These calculated values have been blurred a little, so none is exact

monoclinic hafnium(IV) oxide (P21/c, no. 14), Sr–H complex (Sr_Hf–H_i); approximate HSE06 hybrid DFT (remark: the host may rearrange around Sr_Hf–H_i(+1); the host may rearrange around Sr_Hf(0)); binding energy (positive if they attract) (Sr_Hf(0) + H_i(+1) → Sr_Hf–H_i(+1)) 0.77 eV
4H-SiC (P63mc), P on Si's site next to interstitial N; approximate HSE06 hybrid DFT (remark: N_i can rearrange into a lower defect); binding energy (positive if they attract) (between neutral defects) 2.36 eV
zincblende gallium monoarsenide (F-43m, no. 216), O–vacancy complex (O_As–V_As); approximate HSE06 hybrid DFT (remark: the host may rearrange around O_As–v_As(+2); O_As–v_As can rearrange into a lower defect; v_As can rearrange into a lower defect); binding energy (positive if they attract) (O_As(+1) + v_As(+1) → O_As–v_As(+2)) 0.28 eV
2H-MoS2 (P63/mmc), C on S's site next to C on S's site; approximate HSE06 hybrid DFT; binding energy (positive if they attract) (C_S(-1) + C_S(-1) → C_S–C_S(-2)) 0.58 eV